Estimated by a model fitted to DFT

{"formula": "α-Al2O3", "sg": "R-3c", "case": "Li on Al's site next to interstitial Ni", "xc": "ML-predicted HSE06", "energy gain upon Li_Al(0) + Ni_i(+3) → Li_Al–Ni_i(+3) [eV]": 2.06}
{"formula": "wurtzite GaN", "sg": "P63mc", "case": "Mn on Ga's site next to Te on N's site", "xc": "ML-HSE06", "binding energy for all-neutral constituents [eV]": 2.62}
{"formula": "4H-SiC", "case": "Pd on Si's site next to Te on Si's site", "xc": "ML-estimated HSE06", "binding energy (Fermi level at mid-gap) [eV]": 0.91}
{"formula": "c-Si", "case": "In occupying one Si site and Ba occupying one Si site on neighbouring sites", "xc": "surrogate HSE06", "association energy for Ba_Si(0) + In_Si(-1) → Ba_Si–In_Si(-1) [eV]": 1.1}